Estimates for ideal, clean interfaces

P4/mbm potassium tetrafluoroaluminate (001) covered by R3̄m SrZrN₂ (101̄4) | ML-estimated r2SCAN+rVV10 | work of separation: 0.4 J/m²